ML-DFT-r2SCAN gives Mn1 Ni6 W1 [#123] a lowest plasma frequency ωp of 1.47 eV. ML-DFT-r2SCAN gives B6 Cr1 Si2 [#166] a product of electrical resistivity ρ and carrier mean free path λ of 31.7 ×10⁻¹⁶ Ω m².